| Compound | Symmetry | Method | Bulk modulus [GPa] |
|---|---|---|---|
| In3Ni2Ca3 | Cmcm, No. 63 | ML-DFT (r2SCAN) | 51.4 |
| Fe5Co5Cu2Pd12 | Pc | ML-DFT (r2SCAN) | 183 |
| Pd2DySi2 | P3, No. 143 | ML-DFT (r2SCAN) | 141 |
| La10As3Pt7Rh | F-43m | ML-DFT (r2SCAN) | 84 |
| La5NTe4 | C2/m, No. 12 | ML-DFT (r2SCAN) | 60 |
| Lu2Th(CN2)5 | Pmmm | ML-DFT (r2SCAN) | 88 |
| Lu2Se2SO6 | C2/m | ML-DFT (r2SCAN) | 50.8 |
| Ga2Na3Fr3As2N2 | Ibam, No. 72 | ML-DFT (r2SCAN) | 26.6 |